{"compound": "tetragonal ordered LaAl2.5In2.5Au", "space_group": "P4/mmm", "system": "neutral In vacancy (VIn)", "method": "ML-r2SCAN meta-GGA", "ΔM_tot per vacancy [μ_B]": -0.001}
{"compound": "rhombohedral Zr4C2Se", "space_group": "R-3m", "system": "neutral Zr vacancy (VZr)", "method": "ML-r2SCAN meta-GGA", "ΔM_tot per vacancy [μ_B]": 0.000}
{"compound": "orthorhombic Mg2HgS3", "space_group": "Cmc2_1", "system": "neutral S vacancy (VS)", "method": "ML-r2SCAN+rVV10", "ΔM_tot per vacancy [μ_B]": 0.001}
{"compound": "Rb2AgTaTeS3", "space_group": "Cc", "system": "neutral Ag vacancy", "method": "ML-r2SCAN+rVV10", "ΔM_tot per vacancy [μ_B]": 0.636}
{"compound": "orthorhombic Ga4Se3", "space_group": "Pnnm", "system": "neutral Ga vacancy (VGa)", "method": "ML-r2SCAN+rVV10", "ΔM_tot per vacancy [μ_B]": 0.002}
{"compound": "hexagonal ScB3S6", "space_group": "P-6c2", "system": "neutral S vacancy (VS)", "method": "ML-r2SCAN+rVV10", "ΔM_tot per vacancy [μ_B]": -0.002}
{"compound": "trigonal SrBiGe2", "space_group": "P-3m1", "system": "neutral Bi vacancy (VBi)", "method": "ML-r2SCAN+rVV10", "ΔM_tot per vacancy [μ_B]": -0.002}
{"compound": "cubic MnFe2Se4", "space_group": "Fd-3m", "system": "neutral Se vacancy (VSe)", "method": "ML-r2SCAN+U", "ΔM_tot per vacancy [μ_B]": 0.711}
{"compound": "Mg2PdIn", "space_group": "Fm-3m", "system": "neutral In vacancy", "method": "ML-r2SCAN meta-GGA", "ΔM_tot per vacancy [μ_B]": 0.000}
{"compound": "monoclinic Hf6C5N", "space_group": "C2/m", "system": "neutral N vacancy (VN)", "method": "ML-r2SCAN meta-GGA", "ΔM_tot per vacancy [μ_B]": 0.001}
{"compound": "tetragonal Sr4MgSiO2Se", "space_group": "P4/nmm", "system": "neutral Se vacancy (VSe)", "method": "ML-r2SCAN+rVV10", "ΔM_tot per vacancy [μ_B]": 0.004}
{"compound": "wurtzite-derived Mg2PN3", "system": "neutral N vacancy (VN)", "method": "ML-r2SCANh", "ΔM_tot per vacancy [μ_B]": 1.000}
{"compound": "rhombohedral TiMoC2", "space_group": "R3m", "system": "neutral C vacancy (VC)", "method": "ML-r2SCAN meta-GGA", "ΔM_tot per vacancy [μ_B]": 0.000}
{"compound": "orthorhombic ScV2N4", "space_group": "Cmcm", "system": "neutral N vacancy (Vac_N)", "method": "ML-DFT (PBEsol)", "ΔM_tot per vacancy [μ_B]": 0.048}
{"compound": "Y6Al3SiC6", "space_group": "Pmma", "system": "neutral Al vacancy", "method": "ML-r2SCAN+rVV10", "ΔM_tot per vacancy [μ_B]": 0.004}
{"compound": "tetragonal Sc4PdCu", "space_group": "P4/mmm", "system": "neutral Cu vacancy (VCu)", "method": "ML-r2SCAN+rVV10", "ΔM_tot per vacancy [μ_B]": 0.008}